iridium (Fm-3m), platinum dissolved at low concentration / ML-r²SCAN / enthalpy of solution from the pure element 0.26 eV
ordered BiInTe0.5Se2.5(301) slab (P2_1/m) / ML-r2SCAN+rVV10 / surface energy per unit area 0.38 J m-2
Cu2CrRbO4 (P-1) / ML-r2SCAN+U / B0 87 GPa
AgCo(01-12) slab (R-3m) / ML-r²SCAN / work function φ 4.43 eV
CdAsSe(001) slab (Pnna) / ML-r2SCAN+rVV10 / ionization potential (IP) 5.49 eV
film of Sn2S3(001) [Pnma] on GaN(111)B [F-43m], lattice match 3 / ML-r2SCAN+rVV10 with HSE06 band edges / valence-band offset (Sn2S3 minus GaN) 1.19 eV
Zn2PdTa(001) slab (P4/mmm) / ML-r²SCAN / work function φ 4.00 eV
film of BaCa2P2(0001) [P-3m1] on TmOI(001) [P4/nmm] / ML-r2SCAN+rVV10 with HSE06 band edges (remark: 4f levels left out) / valence-band offset (BaCa2P2 minus TmOI) 3.01 eV
bismuth (R-3m), tungsten dissolved at low concentration / ML-r2SCAN+rVV10 / enthalpy of solution from the pure element 3.96 eV
ordered Sr1.5Ca0.5TaFe2N5 (P31m) / ML-r²SCAN / estimated band gap Eg 0.61 eV
InSe (R3m), I on Se's site / ML-HSE06 (remark: further charges may be stable) / E(+/0) - E_VBM 1.18 eV
UAgRbSe3 (P1) / ML-r2SCAN+rVV10 / me* 6.5 m₀
Bi2TeO6(010) [Cmce] with an AcBr3(11-20) [P6_3/m] overlayer, lattice match 2 / ML-r2SCAN+rVV10 (remark: this method failed a lab check) / work of separation per unit area 0.62 J m-2
melt-quenched amorphous silicon magnesium oxynitride (Mg/(Si+Mg) = 0.18, N/(N+O) = 0.6) / ML-r2SCAN+rVV10 (remark: a learned potential made the glass) / elastic modulus 175 GPa
Ni4GeB (P2_1/m) / ML-PBEsol / enthalpy of formation -0.31 eV/atom
Rh5Ag9Sc12Sr8 (Cm) / ML-r²SCAN / estimated band gap Eg 0.00 eV